1. glassy Fe–Ni–B (64 at.% Fe, 26 at.% Ni and 10 at.% B): ML-r²SCAN (remark: a learned potential made the glass) formation energy 0.05 eV per atom
2. magnesium aluminum oxide glass (Al/(Mg+Al) = 0.18): ML-r2SCAN+rVV10 (remark: a learned potential made the glass) formation energy -2.93 eV per atom